Output of a DFT surrogate.

ML-r²SCAN predicts that YV<sub>2</sub>Ga<sub>4</sub> (space group I4/mmm) has a rms Fermi velocity of 3.30 ×10⁵ m/s. ML-r²SCAN gives Zr<sub>2</sub>Pt<sub>2</sub>Ge (space group P4/mbm) a rms Fermi velocity of 5.70 ×10⁵ m/s. ML-r2SCAN+rVV10 predicts that Sc2Mg2O (space group Fd-3m) has a rms Fermi velocity of 2.57 ×10⁵ m/s. ML-r²SCAN predicts that La<sub>3</sub>Mg<sub>2</sub>Pt<sub>3</sub>Ti (space group Amm2) has a rms Fermi velocity of 2.88 ×10⁵ m/s. ML-r²SCAN predicts that ScNiPt (space group Pnma) has a rms Fermi velocity of 3.49 ×10⁵ m/s. ML-r²SCAN predicts that Ba2CaTl3Sn4 (space group P-4m2) has a rms Fermi velocity of 5.77 ×10⁵ m/s. ML-r²SCAN predicts that Ba<sub>3</sub>Zn<sub>38</sub>Cu<sub>8</sub> (space group F-43m) has a rms Fermi velocity of 5.84 ×10⁵ m/s. ML-r²SCAN predicts that LiTiCoRu (space group F-43m) has a rms Fermi velocity of 3.47 ×10⁵ m/s. ML-r²SCAN predicts that TiTaNbMo (space group Imm2) has a rms Fermi velocity of 4.11 ×10⁵ m/s. ML-r²SCAN gives LaCa<sub>3</sub>Ti<sub>5</sub> (space group Cmcm) a rms Fermi velocity of 1.93 ×10⁵ m/s. ML-r²SCAN gives Au<sub>2</sub>Sb (space group Fd-3m) a rms Fermi velocity of 7.59 ×10⁵ m/s. ML-r²SCAN predicts that Y<sub>4</sub>RhSn (space group P2<sub>1</sub>/m) has a rms Fermi velocity of 2.31 ×10⁵ m/s. ML-r²SCAN gives CaLaRh<sub>4</sub> (space group F-43m) a rms Fermi velocity of 4.34 ×10⁵ m/s. ML-r²SCAN gives Th<sub>2</sub>GeSi (space group Amm2) a rms Fermi velocity of 4.21 ×10⁵ m/s. ML-r²SCAN gives Ca<sub>8</sub>AgCu<sub>2</sub> (space group C2/m) a rms Fermi velocity of 3.64 ×10⁵ m/s. ML-r²SCAN predicts that Y3Ga9CuAg2Ir7 (space group Amm2) has a rms Fermi velocity of 4.58 ×10⁵ m/s.